Estimated by a model fitted to DFT

Within ML-estimated r2SCAN+rVV10, Fm-3m ThP(100) on Pm-3m Ba3SnO(100) is found to have a W_sep of 1.03 J/m^2.
Within ML-estimated r2SCAN+rVV10, the Gd2BiO2(101) (I4/mmm)/Be(10-11) (P63/mmc) interface is found to have a W_sep of 1.44 J/m^2.